Estimates for ideal, clean interfaces

Q: What does ML-predicted r2SCAN+rVV10 give for Pt(100) (Fm3̄m)/CdGeAs₂(110) (I4̄2d) (remark: this method failed a lab check: work of separation)?
A: The work per unit area to separate the interface into two free surfaces is 3.45 J m⁻².

Q: What does ML-predicted r2SCAN+rVV10 give for CaSnO₃(0001) (R3̄)/BeO(0001)A (P6₃mc)?
A: The work per unit area to separate the interface into two free surfaces is 2.7 J m⁻².

Task: estimate the ML-predicted r2SCAN+rVV10 result for Pt(111) deposited on YB-terminated aluminium diboride-type YB₂(112̄1) (remark: this method has passed no lab check, and failed one on pairs that react).
Answer: reversible work per unit area to separate the interface into two free surfaces 4.55 J m⁻²

Q: What does ML-predicted r2SCAN+rVV10 give for Fm-3m ScSb(100) on Pnma CsPbBr3(010) (remark: this method failed a lab check: work of separation)?
A: The work per unit area to separate the interface into two free surfaces is 0.66 J m⁻².

Q: What does ML-predicted r2SCAN+rVV10 give for MgCu₂(100) (Fd3̄m)/PbSe(100) (Fm3̄m) (remark: this method failed a lab check: work of separation)?
A: The work per unit area to separate the interface into two free surfaces is 1.19 J m⁻².

Task: estimate the ML-predicted r2SCAN+rVV10 result for V₈N(110) (P4₂/mnm)/PbSe(100) (Fm3̄m) (remark: this method failed a lab check: work of separation).
Answer: work per unit area to separate the interface into two free surfaces 2.62 J m⁻²

Task: estimate the ML-predicted r2SCAN+rVV10 result for Sr₂Nb₅O₉(001) (P4/mmm)/CuSbS₂(001) (Pnma) (remark: this method failed a lab check: work of separation).
Answer: work per unit area to separate the interface into two free surfaces 1.25 J m⁻²

Task: estimate the ML-predicted r2SCAN+rVV10 result for WP₂(010) (Cmc2₁)/Te₂SO₇(010) (Pmn2₁) (remark: this method failed a lab check: work of separation).
Answer: work per unit area to separate the interface into two free surfaces 0.17 J m⁻²

Q: What does ML-predicted r2SCAN+rVV10 give for WS₂(0001) (P6₃/mmc)/Na₂O(110) (Fm3̄m)?
A: The work per unit area to separate the interface into two free surfaces is 0.37 J m⁻².

Q: What does ML-predicted r2SCAN+rVV10 give for R-3c NdAlO3(11-20) on P21 HfZrO4(001) [ferroelectric hafnia (100)]?
A: The work per unit area to separate the interface into two free surfaces is 2.12 J m⁻².

Q: What does ML-predicted r2SCAN+rVV10 give for In(101) (I4/mmm)/Hf(101̄0) (P6₃/mmc)?
A: The work per unit area to separate the interface into two free surfaces is 2.58 J m⁻².

Task: estimate the ML-predicted r2SCAN+rVV10 result for PaAs(100) (Fm3̄m)/InSe(0001) (P6₃/mmc) (remark: this method failed a lab check: work of separation).
Answer: work per unit area to separate the interface into two free surfaces 0.62 J m⁻²